# Neural-network predictions for possibly hypothetical materials (not simulated directly)

Crystal & Space group & System & Theory & Remark & Result \\
\hline
Ba0.5Sr0.5ZrO3/KTaO3 heterojunction on Ba0.5Pb0.5TiO3(001) & - & - & an ML model of a dielectric-dependent hybrid + SOC & this method failed a lab check & conduction band discontinuity ΔEc (positive if higher in KTaO3) -1.57 eV \\
Sc8Te4Se3S & P4/m & - & ML-HSE06 & - & estimated bandgap 0.00 eV \\
SiGe (Ge fraction 0.3125)/SiGe (Ge fraction 0.1875) heterojunction on Si(001) & - & - & ML-HSE06 + SOC & this method failed a lab check & conduction band discontinuity ΔEc (positive if higher in Si0.8125Ge0.1875) -0.04 eV \\
(001)-oriented BiSnF5 surface & P4mm & - & ML-r2SCAN+rVV10 & - & ionization energy 6.50 eV \\
AgHg2AlTe4 & I-42m & - & ML-HSE06 & - & εs 15.1 \\
BaAl2O4 & P63 & interstitial H, in the growth that favours it most & ML-r2SCAN with HSE06 band edges & further charges may be stable & formation energy with the Fermi level at midgap 1.00 eV \\
Bi2SeS2 & P3m1 & temperature: 300 & ML-r2SCAN+rVV10 & - & isotope-pure κph at T = 300 K, averaged over directions (BTE, r2SCAN) 2.35 W/m·K \\
amorphous Ge10Sb12Te55Se23 & - & - & ML-r2SCAN+D3 & a learned potential made the glass & estimated bandgap energy with band tails omitted 1.05 eV \\